A fitted model's guesses for possibly hypothetical materials

We ran ML-DFT (r2SCAN) on SrAl on amorphous HfO2 (remark: a learned potential made the glass) and found that its unrelaxed W_sep is 2.35 J m-2.
When Hf8P3S9 [R-3m] is calculated with ML-r2SCAN+rVV10, the estimated E_gap is 0.00 eV.
When the crystalline AuCaN₂/a-HfO₂ interface, with 7 interfacial O atoms per nm² is calculated with ML-DFT (r2SCAN) (remark: a learned potential made the glass), the unrelaxed W_sep is 3.08 J m-2.
When Ag incorporated on the Cu sublattice in Cu₂ZnSnTeSe₃ [Cm] is calculated with an ML model of the study of a defect (r2SCAN, against HSE06's band edges) (remark: further charges may be stable), the energy of formation of the defect with the Fermi energy at the gap centre, in the growth limit that favours it is 0.25 eV.
When Li₂PaNpN₄ [I4̄m2] is calculated with ML-DFT (r2SCAN), the heat of formation is -1.42 eV atom⁻¹.
When Ta incorporated on the P sublattice in B₆P [R3̄m] is calculated with ML-hybrid DFT (HSE06) (remark: further charges may be stable), the (0/−) thermodynamic transition level above the valence band edge is 2.15 eV.
We ran ML-r2SCAN+rVV10 on the (310) surface plane of MnSbTe [I4₁md] and found that its workfunction is 4.77 eV.
We ran ML-hybrid DFT (HSE06) on non-crystalline Si₁₈As₁₇Te₆₅ (at.%) (remark: a learned potential made the glass) and found that its estimated band gap excluding tail states is 1.53 eV.
We ran ML-DFT (r2SCAN) on the interface between TiS and Si(111) and found that its areal energy density of the interface is 1.11 J m-2.
When Ti2AlB2Rh2 [R-3m] is calculated with ML-DFT (r2SCAN), the bulk modulus is 208 GPa.
We ran ML-DFT (r2SCAN) on GaNb₃O₉ [C2/c] and found that its estimated E_gap is 4.15 eV.
We ran ML-r2SCAN on a learned potential's paths on diffusion of interstitial Fe in Fe₃Pt [P4/mbm] (path: the easiest) and found that its activation barrier for hopping is 0.27 eV.
We ran ML-DFT (r2SCAN) on a dilute Zr solute in Rh [Fm-3m] and found that its solution enthalpy referenced to the pure solute element is -2.34 eV.
When NiTi(LaO₃)₂ [R3̄] is calculated with ML-r2SCAN+U, with HSE06's ε∞, the ε(0) is 35.3.
We ran ML-DFT (r2SCAN) on V₃Ga₈Fe₈B₉ [I4mm] and found that its plasma energy is 2.07 eV.
When non-crystalline Si₀.₅₅Ti₀.₄₅O₁.₃₃₃N₀.₄₄₄ is calculated with ML-r2SCAN+rVV10 (remark: a learned potential made the glass), the Young's modulus of elasticity is 112 GPa.